Estimated by a model fitted to DFT

formula, symmetry, system, method, result
germanium, -, "complex of Sn replacing a Ge atom and an extra, interstitial Ni atom", ML-predicted HSE06, equilibrium binding energy at mid-gap -0.03 eV
"In0.5Ga0.5As, with In and Ga in alternate (001) planes (the real alloy is mostly random)", -, Sc occupying one Ga site next to one Ni atom in place of a host In atom, surrogate HSE06, fixed-charge binding energy for Ni_In(-1) + Sc_Ga(0) → Ni_In–Sc_Ga(-1) 0.06 eV
4H-SiC, -, interstitial O atom in the first coordination shell of In occupying one Si site, estimated HSE06, association energy for In_Si(-1) + O_i(0) → In_Si–O_i(-1) -0.06 eV
cubic Y2O3, Ia-3, K interstitial as a nearest neighbour of In at a site normally held by Y, ML-predicted HSE06, reaction energy gain for In_Y(0) + K_i(+1) → In_Y–K_i(+1) 0.3 eV
wurtzite GaN, -, Sb_Ga-Li_i complex, ML-predicted HSE06, binding energy (positive if they attract) (between neutral defects) -0.21 eV
bixbyite In2O3, -, substitutional Sc on the In site immediately neighbouring substitutional Si on the O site, ML-HSE06, binding energy for all-neutral constituents 0.17 eV
"hafnon, HfSiO4", -, N at a site normally held by O immediately neighbouring substitutional C on the Si site, ML-HSE06, binding energy (positive if they attract) (C_Si(0) + N_O(+5) → C_Si–N_O(+5)) 3.34 eV
wurtzite AlN, -, La on Al's site next to a vacancy of N, ML-HSE06, stabilization energy of the pair in La_Al(0) + v_N(+3) → La_Al–v_N(+3) 2.28 eV
ZB GaAs, -, V_As vacancy paired with a Co interstitial, estimated HSE06, charge-neutral pair binding energy 1.94 eV
CaF2, Fm-3m, In on Ca's site next to a vacancy of Ca, estimated HSE06, "complex binding energy, In_Ca(+1) + v_Ca(0) → In_Ca–v_Ca(+1) 0.27 eV"
β-Ga2O3, -, complex of a single Li atom replacing Ga and one Mo atom in place of a host Ga atom at nearest-neighbour separation, estimated HSE06, complex binding energy for total charge 0 1.9 eV
monoclinic HfO2, -, B in place of one Hf atom next to Sn on the Hf site, ML-predicted HSE06, defect-pair binding energy for B_Hf(0) + Sn_Hf(0) → B_Hf–Sn_Hf(0) 0.25 eV